Estimated by a model fitted to DFT

Task: estimate the surrogate r²SCAN+rVV10 result for NiAl(111) [Pm-3m] grown on K2Pt(111) [Fm-3m] (remark: this method failed a lab check: work of separation).
Answer: ideal work of separation (W_sep) 1.7 J m⁻²

Task: estimate the surrogate r²SCAN+rVV10 result for Ru2B3(10-10) [P63/mmc] grown on Ag(110) [Fm-3m].
Answer: ideal work of separation (W_sep) 2.7 J m⁻²

Q: What does surrogate r²SCAN+rVV10 give for SnSe2(0001) [P-3m1] grown on ZnS(110) [F-43m]?
A: The ideal work of separation (W_sep) is 0.21 J m⁻².

Q: What does surrogate r²SCAN+rVV10 give for Pm-3m ScAl3(110) on P63mc PbI2(0001) (remark: this method failed a lab check: work of separation)?
A: The ideal work of separation (W_sep) is 0.5 J m⁻².